# Machine-learning estimates

[ML-r²SCAN] Zr4SiC2As (P-6m2): absorption of a small sphere in water (400 to 700 nm) = 15 μm²/μm³
[ML-r²SCAN] LaRh2GaSi (lanthanum rhodium gallium silicide) (P4/nmm, #129): absorption of a small sphere in water (400 to 700 nm) = 18 μm²/μm³
[ML-r²SCAN] Y5Bi4S (yttrium bismuth sulfide) (I4/m, #87): absorption of a small sphere in water (400 to 700 nm) = 11 μm²/μm³
[ML-r²SCAN] intermetallic CaAu8Bi3 (R3m, #160): absorption of a small sphere in water (400 to 700 nm) = 12 μm²/μm³
[ML-r²SCAN] CoCuTePd6RhSe5 (Imma, #74): absorption of a small sphere in water (400 to 700 nm) = 19 μm²/μm³
[ML-r²SCAN] Mo3Cr2Al4MnU3 (Amm2, #38): absorption of a small sphere in water (400 to 700 nm) = 11 μm²/μm³
[ML-r²SCAN] Ti2LaIn (P4/mmm): absorption of a small sphere in water (400 to 700 nm) = 16 μm²/μm³
[ML-r²SCAN] intermetallic Ta6Ti5 (C2/m, #12): absorption of a small sphere in water (400 to 700 nm) = 15 μm²/μm³
[ML-r²SCAN] intermetallic Ca2SrNi2 (Cmmm, #65): absorption of a small sphere in water (400 to 700 nm) = 29 μm²/μm³
[ML-r²SCAN] Mo5B3 (I4/mcm): absorption of a small sphere in water (400 to 700 nm) = 13 μm²/μm³
[ML-r²SCAN] Ca12Sc5Mn2Ga9N28 (R-3m): absorption of a small sphere in water (400 to 700 nm) = 3.9 μm²/μm³
[ML-r²SCAN] intermetallic Co2In3 (P-3m1, #164): absorption of a small sphere in water (400 to 700 nm) = 14 μm²/μm³